Estimates for ideal, clean interfaces

P42/mnm CoGa3(111) on Cmmm BiTi8O7(010) was studied in ML-predicted r2SCAN+rVV10, where its work of separation equals 1.61 J/m².
hexagonal Ti(0001)/monoclinic CuAl(001) was studied in ML-predicted r2SCAN+rVV10, where its work of separation equals 3.78 J/m².
cubic HoTl(110)/cubic SiGe(110) was studied in ML-predicted r2SCAN+rVV10 (remark: this method failed a lab check: work of separation), where its work of separation equals 2.37 J/m².
rhombohedral LaCuO2(01-12)/orthorhombic BaH2(100) was studied in ML-predicted r2SCAN+rVV10, where its work of separation equals 0.89 J/m².
monoclinic Ti8Se3(001)/cubic GaP(110) was studied in ML-predicted r2SCAN+rVV10 (remark: this method failed a lab check: work of separation), where its work of separation equals 2.1 J/m².
Within ML-predicted r2SCAN+rVV10, tetragonal MgF2(100)/rhombohedral LaAlO3(11-20) is found to have a work of separation of 1.73 J/m².
Within ML-predicted r2SCAN+rVV10, Cmmm Ta5B6(010) on Pm-3m SrHg(110) is found to have a work of separation of 2.61 J/m².
Within ML-predicted r2SCAN+rVV10, cubic TiW(100) [bcc (100)]/cubic MgS(100) (remark: this method failed a lab check: work of separation) is found to have a work of separation of 1.56 J/m².
Within ML-predicted r2SCAN+rVV10, hexagonal Ba4Ta2O9(0001)/zircon-type CaCrO4(110) is found to have a work of separation of 0.73 J/m².
Within ML-predicted r2SCAN+rVV10, Pnma Pd3B(001) on Pm-3m YMg(100) is found to have a work of separation of 3.53 J/m².
cubic V3Sb(110)/hexagonal SrAs(10-10) was studied in ML-predicted r2SCAN+rVV10 (remark: this method failed a lab check: work of separation), where its work of separation equals 2.56 J/m².
orthorhombic Ir2Si(001)/L12 NbRh3(100) was studied in ML-predicted r2SCAN+rVV10, where its work of separation equals 4.69 J/m².
tetragonal CdAs2(100)/hexagonal BaAgP(0001) was studied in ML-predicted r2SCAN+rVV10, where its work of separation equals 1.77 J/m².
Within ML-predicted r2SCAN+rVV10, monoclinic PbTi3O7(100)/monoclinic HfSe3(001) is found to have a work of separation of 0.3 J/m².
Within ML-predicted r2SCAN+rVV10, tetragonal TaMoN(001)/cubic CsHgF3(100) (remark: this method failed a lab check: work of separation) is found to have a work of separation of 2.57 J/m².
tetragonal CaMoO4(112)/wolframite InNbO4(010) was studied in ML-predicted r2SCAN+rVV10, where its work of separation equals 0.95 J/m².
Within ML-predicted r2SCAN+rVV10, anti-ThCr2Si2-type Gd2BiO2(101)/tetragonal YB4(100) is found to have a work of separation of 2.39 J/m².
Within ML-predicted r2SCAN+rVV10, a Ni(111)/Mo2B(101) stack (remark: this method has passed no lab check, and failed one on pairs that react) is found to have a work of separation of 4.55 J/m².
Within ML-predicted r2SCAN+rVV10, tetragonal CaHCl(001)/rhombohedral La4Ti3O12(10-14) is found to have a work of separation of 0.61 J/m².
Fm-3m RbI(100) on R-3c NaNO3(10-14) was studied in ML-predicted r2SCAN+rVV10, where its work of separation equals 0.26 J/m².
Within ML-predicted r2SCAN+rVV10, tetragonal Ti2N(110)/orthorhombic MgTi2O5(001) (remark: this method failed a lab check: work of separation) is found to have a work of separation of 2.74 J/m².
Within ML-predicted r2SCAN+rVV10, Ag(111) on Y2SiO5(001) (X2 oxyorthosilicate structure) (remark: this method failed a lab check: a work of adhesion's change between two substrates) is found to have a work of separation of 0.74 J/m².
Within ML-predicted r2SCAN+rVV10, hexagonal Zn(0001)/cubic SrHg(100) is found to have a work of separation of 1.48 J/m².
Within ML-predicted r2SCAN+rVV10, I-4 Ni3P(100) on P63/mmc SrAgP(10-14) (remark: this method failed a lab check: work of separation) is found to have a work of separation of 2.04 J/m².